crystal; theory; remark; φBn [eV]
monolayer SnS2 on ZrC(100); ML-r2SCAN+rVV10 with HSE06 band edges; this method failed a lab check; 0.14
1L HfS₂/NbN(100); ML-r2SCAN+rVV10 with HSE06 band edges; this method failed a lab check; 0.25